Predictions of a model fitted to DFT.

At the ML-r²SCAN+rVV10 level, monolayer SnSe2 in contact with VS2 shows an unrelaxed separation energy per unit area of 0.26 J m-2.
At the ML-r²SCAN+rVV10 level, monolayer MoSSe (Se side down) in contact with Ta2Se shows an unrelaxed separation energy per unit area of 0.34 J m-2.
At the ML-r²SCAN+rVV10 level, monolayer ZrSe3 on Sc(0001) shows an unrelaxed separation energy per unit area of 5.03 J m-2.
According to ML-r²SCAN+rVV10, monolayer PdSe2 in contact with Os (10-10) has an unrelaxed separation energy per unit area of 4.60 J m-2.
At the ML-r²SCAN+rVV10 level, monolayer SnS2 on Ag(100) shows an unrelaxed separation energy per unit area of 0.94 J m-2.
At the ML-r²SCAN+rVV10 level, monolayer BiOCl in contact with VTe2 shows an unrelaxed separation energy per unit area of 0.22 J m-2.
According to ML-r²SCAN+rVV10, monolayer HfS2 in contact with Ta (111) has an unrelaxed separation energy per unit area of 2.43 J m-2.
According to ML-r²SCAN+rVV10, monolayer α-In2Se3 (tetrahedral In down) on Rh(110) has an unrelaxed separation energy per unit area of 2.82 J m-2.
At the ML-r²SCAN+rVV10 level, monolayer WSe2 in contact with NiSi2 (111) shows an unrelaxed separation energy per unit area of 0.36 J m-2.
At the ML-r²SCAN+rVV10 level, monolayer MoTe2 on WSi2(110) shows an unrelaxed separation energy per unit area of 0.99 J m-2.
According to ML-r²SCAN+rVV10, monolayer HfS2 in contact with Ti (10-11) has an unrelaxed separation energy per unit area of 3.34 J m-2.
At the ML-r²SCAN+rVV10 level, monolayer TiS3 in contact with TiTe2 shows an unrelaxed separation energy per unit area of 0.29 J m-2.